Surrogate-model predictions

Calculations on Ir(001) on a WSi2(001) substrate with ML-estimated r²SCAN+rVV10 (remark: this method has passed no lab check, and failed one on pairs that react) yield a reversible work per unit area to separate the interface into two free surfaces of 5.39 J/m^2.
Calculations on tetragonal Ba2ZnN2(001) with a tetragonal CdSnAs2(100) overlayer with ML-estimated r²SCAN+rVV10 yield a work per unit area to separate the interface into two free surfaces of 0.89 J/m^2.
With ML-estimated r²SCAN+rVV10, we obtain for Fm-3m Xe(100) on P42/mnm FeGa3(001) a work per unit area to separate the interface into two free surfaces of 0.25 J/m^2.
Calculations on rhombohedral Sr2NBr(10-14) with a cubic Ir3Ge7(110) overlayer with ML-estimated r²SCAN+rVV10 (remark: this method failed a lab check: work of separation) yield a work per unit area to separate the interface into two free surfaces of 1.28 J/m^2.
With ML-estimated r²SCAN+rVV10, we obtain for cubic ScAuSn(100) with a tetragonal TiAl(001) overlayer (remark: this method failed a lab check: work of separation) a work per unit area to separate the interface into two free surfaces of 3.17 J/m^2.
Calculations on cubic Cs2PtCl6(110) with an antiperovskite Sr3BiN(110) overlayer with ML-estimated r²SCAN+rVV10 yield a work per unit area to separate the interface into two free surfaces of 1.25 J/m^2.
With ML-estimated r²SCAN+rVV10, we obtain for Pm-3m HoTl(100) on P63/mmc Hf2S(10-10) a work per unit area to separate the interface into two free surfaces of 2.2 J/m^2.
Calculations on hexagonal Si3N4(10-10) with a cubic HfRu(110) overlayer with ML-estimated r²SCAN+rVV10 (remark: this method failed a lab check: work of separation) yield a work per unit area to separate the interface into two free surfaces of 3.7 J/m^2.
With ML-estimated r²SCAN+rVV10, we obtain for hexagonal Be(10-11) with an orthorhombic CrB(021) overlayer a work per unit area to separate the interface into two free surfaces of 5.28 J/m^2.
With ML-estimated r²SCAN+rVV10, we obtain for Fm-3m Ag(100) on P63/mmc Pt2B(10-10) a work per unit area to separate the interface into two free surfaces of 2.44 J/m^2.
Calculations on Fm-3m HfB12(100) on I4/m Nb5Te4(110) with ML-estimated r²SCAN+rVV10 yield a work per unit area to separate the interface into two free surfaces of 1.41 J/m^2.
With ML-estimated r²SCAN+rVV10, we obtain for monoclinic Nb2Se(001) with a tetragonal MoO2(001) overlayer a work per unit area to separate the interface into two free surfaces of 1.56 J/m^2.
Calculations on tetragonal LaOF(001) with a tetragonal W2B(211) overlayer with ML-estimated r²SCAN+rVV10 (remark: this method failed a lab check: work of separation) yield a work per unit area to separate the interface into two free surfaces of 1.34 J/m^2.
Calculations on hexagonal AuSn(10-11) with a cubic ScAl3(100) overlayer with ML-estimated r²SCAN+rVV10 yield a work per unit area to separate the interface into two free surfaces of 2.29 J/m^2.
Calculations on hcp Os(10-10) with a rock-salt HoAs(100) overlayer with ML-estimated r²SCAN+rVV10 yield a work per unit area to separate the interface into two free surfaces of 2.92 J/m^2.
Calculations on orthorhombic Cs2Se3(110) with a rhombohedral Ge4As2Te7(0001) overlayer with ML-estimated r²SCAN+rVV10 yield a work per unit area to separate the interface into two free surfaces of 0.26 J/m^2.
With ML-estimated r²SCAN+rVV10, we obtain for rhombohedral BaSnF6(11-20) with a bcc Nb(100) overlayer (remark: this method failed a lab check: work of separation) a work per unit area to separate the interface into two free surfaces of 2.3 J/m^2.
With ML-estimated r²SCAN+rVV10, we obtain for β-NaN3(01-12) with a tetragonal WO3(001) overlayer a work per unit area to separate the interface into two free surfaces of 0.46 J/m^2.
With ML-estimated r²SCAN+rVV10, we obtain for cubic SrO(100) with a β-Mo2N(001) overlayer (remark: this method failed a lab check: work of separation) a work per unit area to separate the interface into two free surfaces of 0.79 J/m^2.
With ML-estimated r²SCAN+rVV10, we obtain for orthorhombic BaZnOS(011) with a trigonal CaMg2Bi2(0001) overlayer a work per unit area to separate the interface into two free surfaces of 1 J/m^2.
Calculations on C2/m NbAs2(20-1) on F-43m GaAs(110) with ML-estimated r²SCAN+rVV10 (remark: this method failed a lab check: work of separation) yield a work per unit area to separate the interface into two free surfaces of 0.98 J/m^2.
With ML-estimated r²SCAN+rVV10, we obtain for Ca(111) on a N-terminated Ta2N(0001) substrate (remark: this method has passed no lab check, and failed one on pairs that react) a reversible work per unit area to separate the interface into two free surfaces of 2.62 J/m^2.
Calculations on rhombohedral Al2O3(01-12) with a TaN(10-10) [P-62m] overlayer with ML-estimated r²SCAN+rVV10 (remark: this method failed a lab check: work of separation) yield a work per unit area to separate the interface into two free surfaces of 1.95 J/m^2.
With ML-estimated r²SCAN+rVV10, we obtain for tetragonal TaP(001) with a cubic LaSb(100) overlayer a work per unit area to separate the interface into two free surfaces of 2.94 J/m^2.
Calculations on I4/mmm NbPd3(001) on F-43m BeTe(100) with ML-estimated r²SCAN+rVV10 (remark: this method failed a lab check: work of separation) yield a work per unit area to separate the interface into two free surfaces of 2.66 J/m^2.
Calculations on Al3Sc(111) on a ZnWO4(010) substrate with ML-estimated r²SCAN+rVV10 (remark: this method failed a lab check: a work of adhesion's change between two substrates) yield a reversible work per unit area to separate the interface into two free surfaces of 1.28 J/m^2.
Calculations on Pnma Cr3C2(001) on I41/a SrZnF4(001) with ML-estimated r²SCAN+rVV10 (remark: this method failed a lab check: work of separation) yield a work per unit area to separate the interface into two free surfaces of 1.36 J/m^2.
Calculations on orthorhombic InI(010) with an orthorhombic PbBr2(100) overlayer with ML-estimated r²SCAN+rVV10 yield a work per unit area to separate the interface into two free surfaces of 0.2 J/m^2.
With ML-estimated r²SCAN+rVV10, we obtain for cubic TiRu(100) with a hexagonal Tm(10-11) overlayer a work per unit area to separate the interface into two free surfaces of 4.13 J/m^2.
Calculations on P31c Si3N4(10-10) on I4/mmm Sr2ZnN2(001) with ML-estimated r²SCAN+rVV10 yield a work per unit area to separate the interface into two free surfaces of 2.33 J/m^2.
With ML-estimated r²SCAN+rVV10, we obtain for cubic InSb(100) with a C15 HfMo2(111) overlayer (remark: this method failed a lab check: work of separation) a work per unit area to separate the interface into two free surfaces of 3.15 J/m^2.
Calculations on cubic HoTl(110) with an orthorhombic FeB(001) overlayer with ML-estimated r²SCAN+rVV10 yield a work per unit area to separate the interface into two free surfaces of 3.01 J/m^2.